monoclinic CaMn3O19SrTi4W2 (C2, #5) was studied in ML-DFT-r2SCAN, where its phonon contribution to the Helmholtz free energy (T = 600 K) equals -47 meV per atom.
Within ML-DFT-r2SCAN, tetragonal CaHfP2S8 (I-4m2, #119) is found to have a phonon contribution to the Helmholtz free energy (T = 50 K) of 47.2 meV per atom.
Within ML-r2SCAN+rVV10, triclinic C4H6CdClN2O4P (P-1, #2) is found to have an E_coh (SOC) of 4.60 eV per atom.
the Si0.96875Sn0.03125/Si0.21875Ge0.65625Sn0.125 interface, (001) orientation, at the in-plane lattice constant of Si0.25Ge0.75 was studied in ML-HSE06 + SOC, where its predicted energy gap of the first layer equals 0.67 eV.